# Machine-learning estimates for known or invented materials (not first-principles results)

Calculations on the (1 1 0) facet of Cd₅O₇ [C2/m] with ML-r2SCAN+rVV10 yield an E_surf of 1.0 J/m².
Calculations on non-crystalline 45.9MgO·36.5SiO₂·17.6Sc₂O₃ with ML-DFT (r2SCAN) (remark: a learned potential made the glass) yield a predicted Eg including tail states of 4.2 eV.
With ML-hybrid DFT (HSE06), we obtain for MgCrO3 [P-1] an ε∞ of 5.1.
Calculations on the ScPt₃/AlGaN₂ (10-10) contact with ML-r2SCAN with HSE06 band edges (remark: this method failed a lab check) yield an n-SBH of 2.0 eV.
With ML-DFT (r2SCAN), we obtain for a solid solution of indium in cobalt at a temperature of 700 K a GB segregation free energy of -0.7 eV.
Calculations on a Be (0001) coating on Ti-terminated Ti₂AlN (0001) with ML-r2SCAN+rVV10 (remark: this method failed a lab check) yield an interfacial cleavage energy of 4.7 J/m².
With ML-DFT (r2SCAN), we obtain for Al₄Mn₂Sc₁₆Ti₃ [I4/mmm] a shear elastic modulus of 41 GPa.
With ML-r2SCAN+U+rVV10, we obtain for Cl₁₀Mo₂NV [P-1] an average electron effective mass of 18 m_e.